Estimates, from a fitted model

For each compound: ML-estimated lattice parameter a [Angstrom]; ML-estimated volume per atom [Å³/atom]
Na4Nb8GeAs4O34 [P-4m2] | 6.16 13.4
Fe2MnPb [Fm-3m] | 6.25 15.0
LaNiS7Tb3 [P63] | 9.3 21
Er4CdPd0.9Pt0.1 [F-43m] | 14.0 26
C6K2MnN12Sn2 [P-31m] | 6.7 15.0
CdCu2 [Fd-3m] | 6.4 14.4
CCu4Ni2 [Fd-3m] | 6.7 10.7
Ni10P2Tb [P4/nmm] | 7.6 12.0
Cs2CuCl2.89Br1.11 [I4/mmm] | 5.60 33
As7Ni12Sr2 [P-6] | 9.2 14.4
Ge2Li3 [R-3m] | 4.86 16.3
V0.97Ti0.03Fe1.1Sb [F-43m] | 5.95 16.1
Eu2OSb [F-43m] | 5.33 25
I3O12Tm [P63/m] | 8.9 14.7
Cl6NiPb [R-3] | 7.2 24
As10O3 [R-3m] | 6.6 21
RbTiF4 [P4/nmm] | 6.21 15.7
EuFe4P4Rb [I4/mmm] | 3.99 17.8
C2FKO6Zr2 [P63/mmc] | 6.7 14.5
Ir2Nb [Fd-3m] | 6.8 15.4
FeGdOSb [P4/nmm] | 4.01 18.5
EuMo3 [Pm-3n] | 6.3 18.5
H3Sb7 [P63mc] | 6.7 24
Mo4Pd8Rb [I4/m] | 7.3 16.1
MoRb2Se18Ta6 [R-3] | 9.3 26
AlCu2Li [P63/mmc] | 5.46 13.0
Ca3.56Pr0.44Bi3 [I-43d] | 10.2 32
CoF6LiYb [P-31c] | 5.11 12.0
Sm2Ni2Sn [P4/mbm] | 7.4 21
Nb3O12PrSr3 [R-3m] | 5.69 13.7
Br6Cs2GdRb [Fm-3m] | 11.1 41
PrAgIn [P63/mmc] | 7.1 25